Estimated by a model fitted to DFT

Compound & Space group & System & Method & Result \\
\hline
wurtzite GaN & - & Cd$_\text{Ga}$–N$_\text{i}$ pair & ML-predicted hybrid DFT (HSE06) & pairing energy for neutral pair from neutral constituents (energy cost of separating the pair) 2.36 eV \\
monoclinic HfO2 & P21/c & interstitial Cr next to interstitial F & estimated hybrid DFT (HSE06) & pairing energy for Cr$_\text{i}^{-2}$ + F$_\text{i}^{-1}$ ⇌ (Cr$_\text{i}$-F$_\text{i}$)$^{-3}$ (energy cost of separating the pair) -0.01 eV \\
h-BN & - & Nb$_\text{B}$–O$_\text{N}$ pair & estimated hybrid DFT (HSE06) & pairing energy for Nb$_\text{B}^{+2}$ + O$_\text{N}^{+1}$ ⇌ (Nb$_\text{B}$-O$_\text{N}$)$^{+3}$ (energy cost of separating the pair) -1.58 eV \\
4H-SiC & - & Co$_\text{Si}$–Mg$_\text{Si}$ pair & ML-hybrid DFT (HSE06) & pairing energy for Co$_\text{Si}^{-2}$ + Mg$_\text{Si}^{-2}$ ⇌ (Co$_\text{Si}$-Mg$_\text{Si}$)$^{-4}$ (energy cost of separating the pair) -1.65 eV \\